Properties predicted by machine learning for real and hypothetical materials

Q: What does ML-r²SCAN give for InLaMgPd (P4mm)?
A: The luminous transmittance of a 10 nm thick film is 26.9 %.

Q: What does ML-r²SCAN give for SnIrLi₄ (No. 119)?
A: The luminous transmittance of a 10 nm thick film is 45.0 %.

Q: What does ML-r²SCAN give for Sn₄IrRu₃Ba₂ (No. 115)?
A: The luminous transmittance of a 10 nm thick film is 32.6 %.

Task: estimate the ML-r²SCAN result for Zn₃Ti₂Ta₃C₂ (No. 227).
Answer: luminous transmittance of a 10 nm thick film 22.5 %